Properties predicted by machine learning for materials that may not exist

NaKSiO$_3$ [Cm, no. 8], (0 1 0) facet | ML-r2SCAN | valence band maximum below the vacuum level: 4.16 eV
HfMgS$_3$ [R$\bar{3}$, no. 148] | ML-r2SCAN | ΔH$_f$: -1.73 eV atom⁻¹
Cu$_2$YNaO$_4$ [I4/mmm, no. 139] | ML-r2SCAN+U | effective mass of a hole (m*$_h$): 0.56 m₀
RbNb3O8 [Cmcm] | ML-r2SCAN (remark: without LO-TO splitting) | highest Γ-point phonon frequency: 952 cm⁻¹